Surrogate-model predictions for real and hypothetical materials (not simulated directly):

When a rhombohedral Sr3P2O8(01-12)/trigonal CaMg2N2(0001) stack is calculated with ML-r2SCAN+rVV10 (remark: this method failed a lab check), the work of separation W_sep is 0.75 J m⁻².
We ran ML-r2SCAN+rVV10 on a hexagonal MoS2(0001)/hexagonal CdS(10-10) stack (remark: this method failed a lab check) and found that its work of separation W_sep is 0.29 J m⁻².
We ran ML-r2SCAN+rVV10 on a face-centered cubic Au(100)/orthorhombic CuSe2(101) stack (remark: this method failed a lab check) and found that its work of separation W_sep is 1.27 J m⁻².
We ran ML-r2SCAN+rVV10 on a rhombohedral ZnSnF6(01-12)/orthorhombic Cd2GeAs4(100) stack (remark: this method failed a lab check) and found that its work of separation W_sep is 0.45 J m⁻².
When a hexagonal MoN(11-20)/B1 CdO(100) stack is calculated with ML-r2SCAN+rVV10 (remark: this method failed a lab check), the work of separation W_sep is 2.19 J m⁻².
When an orthorhombic PtGeSe(010)/face-centered cubic Th(100) stack is calculated with ML-r2SCAN+rVV10 (remark: this method failed a lab check), the work of separation W_sep is 2.80 J m⁻².
We ran ML-r2SCAN+rVV10 on an orthorhombic YF3(010)/hexagonal PtSn(10-10) stack (remark: this method failed a lab check) and found that its work of separation W_sep is 0.39 J m⁻².
When a trigonal Sb2Te(0001)/monoclinic V2O5(001) stack is calculated with ML-r2SCAN+rVV10 (remark: this method failed a lab check), the work of separation W_sep is 0.51 J m⁻².
When Pmc21 AlGaN2(010) [wurtzite (10-10)] on Cmcm AgCuS(010) is calculated with ML-r2SCAN+rVV10 (remark: this method failed a lab check), the work of separation W_sep is 1.23 J m⁻².
We ran ML-r2SCAN+rVV10 on Pa-3 PtP2(100) on R-3m Ba3P2O8(0001) (remark: this method failed a lab check) and found that its work of separation W_sep is 0.32 J m⁻².
When a tetragonal Mo2N(001)/monoclinic Y2SiO5(10-1) stack is calculated with ML-r2SCAN+rVV10 (remark: this method failed a lab check), the work of separation W_sep is 1.40 J m⁻².
We ran ML-r2SCAN+rVV10 on a cubic PrB6(111)/tetragonal FeNi(101) stack (remark: this method failed a lab check) and found that its work of separation W_sep is 2.96 J m⁻².